Machine-learning estimates, not calculations

| Compound | Space group | System | Theory | Result |
|---|---|---|---|---|
| SiC | P63mc | In on the C site paired with a C vacancy [+1], 4H | ML-HSE06 | kinetic barrier to long-range diffusion 5.82 eV |
| ZnTe | - | vacancy-mediated F_Te (V_Te partner) carrying total charge +1, zinc-blende | ML-estimated r2SCAN | hopping barrier for long-range diffusion 1.92 eV |